Estimated by a model fitted to DFT

{"compound": "ordered Hf0.5Zr0.5O2", "space_group": "Pc", "system": "La_Zr-Li_Hf, compositionally ordered alloy", "method": "surrogate HSE06", "remark": "shallow levels aren't counted", "(0/−) acceptor level below the conduction band [eV]": 4.4}
{"compound": "monoclinic HfO2", "space_group": "P21/c", "system": "Sn on Hf's site next to interstitial Cr", "method": "surrogate HSE06", "remark": "shallow levels aren't counted", "(2−/3−) triple acceptor level below the conduction band [eV]": 0.32}